Input parameters for Gd0.98Sb0.405Bi0.405Te1.21: ML-estimated phononic thermal conductivity = 1.28 W/mK
Input parameters for La0.455Ce0.455Fe4Sb11.97 (Im-3): ML-estimated phononic thermal conductivity = 1.82 W/mK